Surrogate-model predictions

tetragonal TiAl3 (101)/cubic LaN (100) stack
functional: estimated r2SCAN+rVV10
remark: this method failed a lab check: work of separation
work of interfacial separation: 1.98 J m-2

I4/m Hf5Te4(110) on Pm-3m YMg(100)
functional: estimated r2SCAN+rVV10
work of interfacial separation: 1.58 J m-2